Output of a DFT surrogate for materials that may not exist.

amorphous Mo84Hf10La6 oxynitride with 8% N was studied in ML-r2SCAN (remark: a learned potential made the glass), where its static dielectric constant equals 14.5. Within ML-r2SCAN, melt-quenched amorphous GaOxNy (N/(N+O) = 0.27) (remark: a learned potential made the glass) is found to have a formation energy of -1.78 eV/atom. Within ML-HSE06, a C(N) center in monoclinic Ga3AlN4 (Cm, #8) (remark: further charges may be stable) is found to have a transition level above valence band (+1/0) of 0.36 eV. orthorhombic Ba2NiSe2F2 (Amm2, #38) was studied in ML-HSE06, where its predicted band gap equals 1.46 eV. Within ML-r2SCAN+rVV10 with HSE06 band edges, monolayer WSe2 contacted by Pt3Sn (111) (remark: this method failed a lab check) is found to have an electron barrier of 0.97 eV. Within ML-r2SCAN+U+rVV10, Co9O10 (P-1) is found to have a bulk modulus of 187 GPa. Within ML-r2SCAN with HSE06 band edges, a Co(O) center in tetragonal Sr2CuGaO3S (P4/nmm, #129) (remark: further charges may be stable) is found to have a transition level above valence band (0/-1) of 1.41 eV. The (10-10) surface of CaNd5Al3 (P63/mcm) was studied in ML-r2SCAN, where its work function equals 3.11 eV. Ba0.5Sr0.5TiO3/NaTa0.5Sb0.5O3 on KTaO3(001) was studied in an ML model of a dielectric-dependent hybrid + spin-orbit coupling (remark: this method failed a lab check), where its electron barrier from the first layer into the second equals 0.76 eV. KCrSb2O7 (P21/c) was studied in ML-r2SCAN+U, where its shear modulus equals 62 GPa. Within ML-r2SCAN+rVV10, ZrGe (001) [Pnma]/NiSb2 (010) [Pnnm] (remark: this method failed a lab check) is found to have a work of separation of 1.57 J/m². Within ML-r2SCAN+rVV10, amorphous Zn65In18B17 oxide (remark: a learned potential made the glass) is found to have a Young's modulus of 89 GPa.